Neural-network predictions (not simulated directly).

When InAl3S6 in Cm is calculated with ML-r2SCAN, the highest zone-center longitudinal optical phonon frequency is 530 cm⁻¹.